* Al0.66Ga0.3Si0.04O1.52 glass: ML-DFT-r2SCAN (remark: a learned potential made the glass) εs 9.2
* Ta3BC2 (I41/amd): ML-r2SCAN, quasi-harmonic to first order direction-averaged linear expansion coefficient αL(300 K) computed with the r2SCAN functional 5.3 ppm/°C
* P-4m2 Ga2AsP (100) [zincblende (110)] on a P3121 BaZnO2 (10-10) substrate: ML-r2SCAN+rVV10 (remark: this method failed a lab check) work of separation per unit area 1.50 J/m2
* (010) Mg3CaO4 surface (Pmn21): ML-r2SCAN+rVV10 valence band maximum below the vacuum level 5.10 eV